These calculated values have been blurred a little, so none is exact.

For a substitutional Sr impurity at the Hf site paired with a substitutional La impurity at the Hf site (Sr_Hf–La_Hf) in o-HfO2 (Pca2_1) (remark: the host may rearrange around La_Hf–Sr_Hf(0)), approximate HSE gives the binding energy (positive if they attract) (La_Hf(0) + Sr_Hf(0) → La_Hf–Sr_Hf(0)) as 0.65 eV.
For a substitutional Zn impurity at the In site (Zn_In) in bixbyite In2O3 (Ia-3), we find the approximate HSE transition level above valence band (0/-1) to be 0.90 eV.
The approximate r2SCAN+rVV10 with HSE06 band edges data give the hole barrier for orthorhombic MgSiN2 (010) covered by hexagonal Ti3Se4 (10-10) (remark: this method failed a lab check: a barrier's change between two metals on one substrate) as about 3.2 eV.
Note that the approximate r2SCAN+rVV10 with HSE06 band edges electron barrier from the lower sheet into the upper for the MoSe2/TeO2 vdW heterojunction is about -0.6 eV.
Note that the approximate r2SCAN+rVV10 with HSE06 band edges hole barrier from the lower sheet into the upper for the LaOCl/CaI2 vdW heterojunction (remark: this method failed a lab check: barrier for holes) is about 0.94 eV.
We consider the crystalline Ir3Mo/a-HfO2 interface, with 4.5 O/nm² at the interface (remark: a learned potential made the glass), for which the approximate r²SCAN unrelaxed work of separation is about 2.8 J/m².
We consider Sn(100) on Ti-ended CaTiO3(010) (orthorhombic perovskite structure) (remark: this method failed a lab check: a work of adhesion's change between two substrates), for which the approximate r2SCAN+rVV10 work of separation is 0.59 J/m².
Within the approximate r2SCAN (Ansatz, unrelaxed) approximation, the shift of the electron barrier for P for Si in plane 5 (site 1, with 2 Ge and 2 Si as neighbours) at a contact of amorphous Ti0.50(Si,Ge)0.50 on Si0.5Ge0.5, sample 2 takes the value about -0.53 eV.
Here the metastable transition level below conduction band (-3/-4) for a substitutional Y impurity at the Zr site paired with a substitutional Ga impurity at the Hf site (Y_Zr–Ga_Hf) in monoclinic ZrHfO4 (Pc, an ordered alloy) (remark: Ga_Hf–Y_Zr(-4) can rearrange into a lower defect; some electrons of Ga_Hf–Y_Zr(-4) may be the host's own; the host may rearrange around Ga_Hf–Y_Zr(-4)) is given by approximate HSE as -0.1 eV.
For cubic Ge (100) covered by cubic BaO (100), the work of separation expected from approximate r2SCAN+rVV10 is 1.74 J/m².
With exchange and correlation described by approximate r²SCAN, the binding energy (positive if they attract) (C_N(0) + Sn_Ga(+1) → C_N–Sn_Ga(+1)) for a substitutional Sn impurity at the Ga site paired with a substitutional C impurity at the N site (Sn_Ga–C_N) in hexagonal GaN is 0.06 eV.
The approximate r²SCAN data give the lowest energy found relative to the nearest pair (charge +1, 4.52 Å apart) for a Sb-vacancy complex (V_Si–Sb_Si) in diamond cubic Si (Fd-3m) as 1.0 eV.
